GeSi3H2Br2 (Pm)
functional: ML-r²SCAN+rVV10
modulus of rigidity (G): 14.0 GPa